Machine-learning estimates, not calculations

wurtzite GaN [P63mc], nearest-neighbour pair of the Hf-on-Ga substitution and Li on the Ga sublattice
functional: ML-predicted HSE06
remark: shallow levels aren't counted
0/-1 ionization level above the VBM: 0.73 eV

monoclinic HfO2, nitrogen substituting for oxygen beside silver replacing a hafnium atom
functional: ML-predicted HSE06
remark: shallow levels aren't counted
transition level for +3/+2 relative to the VBM: 0.96 eV